an ML model of a dielectric-dependent hybrid + SOC predicts that LaScO3/CaHf0.5Ti0.5O3 on BiAl0.25Sc0.75O3(001) (remark: this method failed a lab check) has a hole barrier from LaScO₃ into CaHf₀.₅Ti₀.₅O₃ of 0.27 eV.
ML-r²SCAN+rVV10 gives the (101) face of CsGaSb₄ (Pnma) a surface energy per unit area of 0.51 J/m².
ML-r2SCAN predicts that barium zinc orthosilicate (BaZnSiO₄) (P6₃) has an optical dielectric constant calculated with r2SCAN of 3.00.
an ML model of a learned potential predicts that glassy 54.9SrO-30.9SiO₂-14.3Al₂O₃ (mol%) has a specific mass of 3.61 g/cc.
ML-r2SCAN predicts that RbIn₃Mo₃WO₁₂ (Amm2) has a predicted VBM–CBM gap of 0.03 eV.
ML-r²SCAN+rVV10 gives glassy 63TiO₂-30.8Nb₂O₅-6.2Ta₂O₅ (mol%) (remark: a learned potential made the glass) a gravimetric density of 4.55 g/cc.
ML-r²SCAN+rVV10 gives a neutral vacancy on the lutetium sublattice in Lu₈PTe₄S₃ (R3̄m) (Lu-rich) a defect formation energy of 1.08 eV.
ML-HSE06 predicts that Ge₁₅WO₃₂ (Pc) has a predicted VBM–CBM gap of 1.25 eV.
ML-r2SCAN gives the (011) face of Sr₂TmTaO₆ (P2₁/c) a surface energy per unit area of 1.38 J/m².
ML-DD-RSH-CAM gives a hydrogen interstitial defect in CuAl₃O₅ (P2₁/m) (remark: further charges may be stable) an acceptor ionization energy (−1/0) of 3.68 eV.
ML-r2SCAN gives Ta₅GaSnRh (P4̄m2) a ħω_p of 3.00 eV.
an ML model of a learned potential predicts that amorphous Ge74Ta26 oxynitride with 8% N has a specific mass of 4.44 g/cc.
ML-r²SCAN+U gives MnTe2O5 (Pbcn) an incompressibility of 59 GPa.
ML-r2SCAN gives crystalline HfAlC₂/amorphous SiO₂ (remark: a learned potential made the glass) a rigid work of separation of 2.16 J/m².
ML-r²SCAN+rVV10 with HSE06 band edges predicts that antisite mercury on the silver sublattice in Ag₂HgS₂ (P2₁/c) (defect formation energy minimized over growth conditions) (remark: further charges may be stable) has a formation energy with the Fermi level at midgap of 0.25 eV.
ML-r²SCAN+rVV10 gives BaAg₂TiTe₄ (I4̄2m) a predicted VBM–CBM gap of 0.43 eV.
ML-r²SCAN+rVV10 gives the (0001) face of Sr₂LiO₂Cl (R3̄m) a surface energy per unit area of 0.38 J/m².
ML-G0W0 with spin-orbit coupling gives InIrSb (P2₁/c) a predicted VBM–CBM gap of 0.45 eV.
ML-r²SCAN+rVV10 gives W(110) on SrO(001) (rock salt structure) (remark: this method failed a lab check) a W_sep of 1.19 J/m².
ML-r2SCAN predicts that LaYSc₃Co₉Sn (Pm) has a ħω_p of 1.87 eV.
ML-r²SCAN+D4 predicts that the (130) face of Ti₆ZnGa (Pmm2) has a work function φ of 3.90 eV.
ML-r²SCAN+rVV10 gives an YSi₂(103) [I4₁/amd]/Bi₂Ru₂O₇(111) [Fd3̄m] stack (remark: this method failed a lab check) a W_sep of 2.53 J/m².
ML-r²SCAN+rVV10 gives Sr₂Zn₂Ge₃As (P6̄2m) an incompressibility of 58 GPa.
ML-r2SCAN gives the CoSi₂–α-Ga₂O₃(0001) interface an interface energy E_int of -0.38 J/m².